ML-r2SCAN+rVV10 predicts that I4/m Ga2Te5(121) on I4/mcm Hf2Si(001) (remark: this method failed a lab check) has a work of separation per unit area of 2.8 J/m². ML-r²SCAN predicts that Zr and Zn on each other's sites in Zr8Fe2Zn (C2/m) (charge: 0) has a defect formation energy E_form of a closely spaced antisite pair of 0.8 eV. ML-r²SCAN predicts that the (10-2) IrCoP4 surface (P2_1, No. 4) (from the bulk band edges) has an ionisation energy of 5.4 eV. ML-r²SCAN gives glassy Al2O3-GeO2 (40 mol% GeO2, balance Al2O3) (remark: a learned potential made the glass) a static dielectric constant ε_0 of 9. ML-HSE predicts that Rb12SiTe3F10 (Pmmm) has an estimated bandgap of 3.0 eV. ML-r²SCAN gives the (11-20) Zn2MgLa3 surface (P6_3/m, No. 176) a work function φ of 3.0 eV. ML-r²SCAN gives PdRh2Y4 (R-3m, No. 166) a formation energy from the elements of -0.8 eV atom⁻¹. ML-r²SCAN predicts that TiGeO4 (I4_1/a, No. 88) has an average linear thermal expansion coefficient at 300 K of 6 ×10⁻⁶ K⁻¹. ML-r²SCAN predicts that TiAlYSrO6 (Pnma, No. 62) has an ε_s of 29. ML-r²SCAN predicts that the (10-11) PtSb surface (P6_3/mmc, No. 194) has a work function φ of 4.8 eV. ML-r²SCAN predicts that the (10-10) TaTiInO6 surface (P312, No. 149) has an E_surf of 1.3 J/m². ML-r²SCAN gives Au6SnGa3In (P4, No. 75) a Drude plasma frequency of 6.0 eV.